Surrogate-model predictions

- monoclinic NbTe2(20-1) with a rhombohedral Sb(0001) overlayer: ML-predicted r²SCAN+rVV10 work of separation per unit area 0.33 J/m^2
- TiN(001) on Pd2Si(0001) (Fe2P structure): ML-predicted r²SCAN+rVV10 (remark: this method has passed no lab check, and failed one on pairs that react) interface separation energy 1.98 J/m^2
- cubic CuI(111)B with a trigonal La2O2Se(0001) overlayer: ML-predicted r²SCAN+rVV10 work of separation per unit area 0.54 J/m^2
- P3121 BeF2(01-11) on Fm-3m Na2S(110): ML-predicted r²SCAN+rVV10 work of separation per unit area 1.33 J/m^2
- I4/mcm CuAl2(101) on P4/mbm Nb3Si2(110): ML-predicted r²SCAN+rVV10 work of separation per unit area 3.76 J/m^2
- rhombohedral BiI3(0001) with a hexagonal Ru7B3(0001) overlayer: ML-predicted r²SCAN+rVV10 (remark: this method failed a lab check: work of separation) work of separation per unit area 1.34 J/m^2
- half-Heusler TaRuSb(110) with a cuprite Cu2O(110) overlayer: ML-predicted r²SCAN+rVV10 work of separation per unit area 2.53 J/m^2
- wurtzite-stannite Cu2CdSiSe4(010) with a hexagonal Ru(10-10) overlayer: ML-predicted r²SCAN+rVV10 (remark: this method failed a lab check: work of separation) work of separation per unit area 1.98 J/m^2
- cubic C(110) with a monoclinic Hf2Te(100) overlayer: ML-predicted r²SCAN+rVV10 (remark: this method failed a lab check: work of separation) work of separation per unit area 3.21 J/m^2
- monoclinic B4C(010) with a tetragonal NbP(101) overlayer: ML-predicted r²SCAN+rVV10 (remark: this method failed a lab check: work of separation) work of separation per unit area 3.28 J/m^2
- tetragonal Ti2N(210) with an orthorhombic Cu2SnTe3(010) overlayer: ML-predicted r²SCAN+rVV10 work of separation per unit area 2.07 J/m^2
- Fm-3m TiC(100) on P213 FeSi(100): ML-predicted r²SCAN+rVV10 (remark: this method failed a lab check: work of separation) work of separation per unit area 3.9 J/m^2
- KMgF3(110)–Fe(110) interface: ML-predicted r²SCAN+rVV10 (remark: this method failed a lab check: a work of adhesion's change between two substrates) interface separation energy 0.7 J/m^2
- β-BeO2H2(101) with a trigonal BaMg2Sb2(0001) overlayer: ML-predicted r²SCAN+rVV10 work of separation per unit area 0.7 J/m^2
- hexagonal MoSe2(0001) with a rhombohedral PdCoO2(01-12) overlayer: ML-predicted r²SCAN+rVV10 (remark: this method failed a lab check: work of separation) work of separation per unit area 0.63 J/m^2
- orthorhombic NiGe(001) with an A15 Nb3Te(100) overlayer: ML-predicted r²SCAN+rVV10 work of separation per unit area 3.44 J/m^2
- Pmmn TaNi3(001) on P63/mmc Mg(10-10): ML-predicted r²SCAN+rVV10 work of separation per unit area 3.05 J/m^2
- cubic TmMg(110) with a tetragonal ZrH2(101) overlayer: ML-predicted r²SCAN+rVV10 work of separation per unit area 2.11 J/m^2
- cubic LaSn3(111) with a trigonal Sb2Te(0001) overlayer: ML-predicted r²SCAN+rVV10 work of separation per unit area 0.71 J/m^2
- hexagonal Ti(0001) with a monoclinic NbSb2(001) overlayer: ML-predicted r²SCAN+rVV10 work of separation per unit area 3.74 J/m^2
- CoAl(110) on NaF(001) (rock salt structure): ML-predicted r²SCAN+rVV10 (remark: this method failed a lab check: a work of adhesion's change between two substrates) interface separation energy 0.37 J/m^2
- cubic K2SnCl6(111) with a TaN(10-10) [P-62m] overlayer: ML-predicted r²SCAN+rVV10 (remark: this method failed a lab check: work of separation) work of separation per unit area 2.02 J/m^2
- P6/mmm LaZn5(0001) on F-43m CdTe(111)B: ML-predicted r²SCAN+rVV10 (remark: this method failed a lab check: work of separation) work of separation per unit area 1.09 J/m^2
- tetragonal MoSi2(110) with a hexagonal Ta4AlC3(0001) overlayer: ML-predicted r²SCAN+rVV10 work of separation per unit area 4.92 J/m^2